| Formula | Space group | Functional | Static dielectric constant |
|---|---|---|---|
| NaCaCoF6 | P321 | ML-r2SCAN+U and HSE06 | 5.94 |
| monoclinic ordered Mg0.75Zn0.25V2O4 | C2 | ML-r2SCAN and HSE06 | 11.0 |
| tetragonal Sn2GeO4 | P4_2/mbc | ML-PBE0 | 16.3 |
| triclinic CrVHoO7 | P-1 | ML-r2SCAN+U and HSE06 | 9.4 |
| triclinic Ni2SbP3Se3S7 | P1 | ML-r2SCAN and r2SCAN+rVV10 | 13.5 |
| monoclinic RbHfMg4Rh5S14 | C2/m | ML-DFT-r2SCAN | 13.7 |
| rhombohedral ordered In0.0625Ga1.9375O3 | R3 | ML-r2SCAN and HSE06 | 13.8 |
| monoclinic La2OS2 | P2_1/c | ML-DFT-r2SCAN | 19.0 |
| trigonal CaPtSeO6 | P312 | ML-DFT-r2SCAN | 9.7 |
| monoclinic CuFeF5 | C2/c | ML-r2SCAN+U and HSE06 | 7.4 |
| monoclinic BaVO2(PaO4) | P2_1/c | ML-DFT-r2SCAN | 15.0 |
| orthorhombic Cd2BeSe3 | Pmm2 | ML-r2SCAN and r2SCAN+rVV10 | 9.6 |